Estimates, from a fitted model

Columns: ML-estimated highest phonon frequency [meV]; ML-estimated Young modulus [GPa]; ML-estimated bulk modulus B [GPa]; ML-estimated thermal conductivity k [W/(cm K)]
CdCl3EuI2 | 34.0 23 18.9 0.0085
Gd3Re0.95Os0.05O8 | 101 170 146 0.0203
LaInS3 (P63cm) | 42.4 74 72 0.0126
AuN2Na | 165 45 36.7 0.053
Ba28H18N2O2 | 85.0 21 17.2 0.0081
MnNdSSb | 33.8 70 54 0.0243
Ag0.8Cu1.2CdSnTe4 | 23.7 45 44.2 0.0131
BeNa2O8W2 (P-1) | 133 69 52 0.0160
AsNa3S8Sn2 | 53.2 25 20.2 0.0099
C2CsNi | 234 35 28.1 0.0457
Cl6H2W | 187 18 12.6 0.0228
Pt3Ta4Te16 | 25.5 54 42.6 0.072
CaSiS0.15O2.85 | 136 110 96 0.0262
AuLiN2 (P4/mmm) | 152 67 56 0.080
Cd2S3 | 47.5 54 58 0.0186
KCoF4 | 70.9 62 44.6 0.0272